Learned estimates of DFT results for materials that may not exist.

Formula; Symmetry; Functional; Remark; Result
a-As₄₀Sb₁₂Te₂₃Se₂₅ (at.%); -; ML-r2SCAN+D3; a learned potential made the glass; estimated electronic gap not counting tail states 1.25 eV
InGeS3; R-3; ML-r2SCAN and r2SCAN+rVV10; -; low-frequency dielectric constant 11.5